Surrogate-model predictions

Within surrogate HSE06, a single Mg atom replacing Ga and Br at a site normally held by P side by side in zinc-blende GaP is found to have a charge-conserving binding energy for Br_P(+2) + Mg_Ga(-1) → Br_P–Mg_Ga(+1) of 1.15 eV. Within ML-HSE06, Sn on Hf's site next to interstitial N in baddeleyite-type HfO2 (remark: shallow levels aren't counted) is found to have a ε(-1/-3) − E_V of 3.67 eV. Vacancy-mediated bromine diffusion in Al2O3 [C2/m] (θ-phase, on O's site, paired with a vacancy of O, charge +3) was studied in ML-predicted r2SCAN, where its activation energy for migration equals 2.33 eV. The V_O-Cu_i complex in α-quartz SiO2 [P3221] was studied in ML-HSE06, where its fixed-charge binding energy (q = 0) equals 1.78 eV. Within ML-r2SCAN, interstitial Pt in charge state 0 in BN [F-43m] (zinc-blende) is found to have a long-range migration barrier of 1.55 eV. Within ML-predicted HSE06, the B_Si-S_Si complex in diamond cubic Si is found to have a binding energy (positive if they attract) (Fermi level at the conduction band's bottom) of 0.26 eV. Within surrogate HSE06, Sn on Si's site next to a vacancy of C in 3C-SiC (remark: shallow levels aren't counted) is found to have a thermodynamic +1/0 level above the valence band of 1.71 eV. Within ML-HSE06, the 0 state of Be_i in hexagonal La2O3 is found to have a diffusion barrier of 1.08 eV. Within ML-estimated HSE06, vacancy-mediated Hf_Zn (V_Zn partner) carrying total charge -2 in zinc-blende ZnSe is found to have a diffusion barrier of 1.73 eV. Within ML-HSE06, a complex of As at a N site and interstitial N in wurtzite AlN is found to have a binding energy evaluated at the conduction band's bottom of 0.45 eV. Within ML-estimated HSE06, the +2 state of vacancy-mediated C_O (V_O partner) in Ga2O3 (β-phase) is found to have a hopping barrier for long-range diffusion of 2.35 eV. Within ML-estimated HSE06, a Be atom occupying a Ga site paired with Nb substituting for Zn in InGaZnO4 [P2/m] (an ordered alloy) is found to have a fixed-charge binding energy for Be_Ga(-1) + Nb_Zn(+2) → Be_Ga–Nb_Zn(+1) of 0.9 eV.